Estimates, from a fitted model

Columns: ML-estimated electrical resistivity [μΩ cm]; ML-estimated thermal conductivity [W/(m K)]; ML-estimated Debye temperature θ_D [kelvins]; ML-estimated ΔH_f [eV per atom]
La4Ir3 | 164 2.2 157 -0.69
CuCoAsF | 94 10 275 -0.88
NdSb2 | 110 8 221 -0.94
TbOsC | 91 15 310 -0.42
CrBAsO | 490 11 389 -1.06
ZrNi12 (#225) | 22.3 37 432 -0.18
Tb3OsSe7 | 211 1.8 222 -1.45
Pr(Sb3Ir)4 | 247 3.1 247 -0.46